Rough figures, taken from calculations and perturbed at random

* Si2N2O, Fe in interstitial configuration in the +2 charge state, orthorhombic, unpaired electrons: 4: approximate r2SCAN hopping barrier for long-range diffusion (along [0 0 1]) 0.69 eV
* wurtzite GaN, interstitially diffusing P, q = -1: approximate r2SCAN (remark: In r2SCAN a form with the displaced host atom further from the guest, or the host further rearranged, lies up to 0.5 eV below the lowest compact form) rate-limiting migration barrier (within the (0 0 1) plane) 1.43 eV
* SiC (P63mc), interstitially diffusing Sn in the +2 charge state, 4H: approximate r2SCAN long-range migration barrier (within the (0 0 1) plane) 3.78 eV
* ZrSiO4 (I41/amd), arsenic migration by the interstitial mechanism, zircon-type, charge -1: approximate r2SCAN migration barrier (along [0 0 1]) 0.42 eV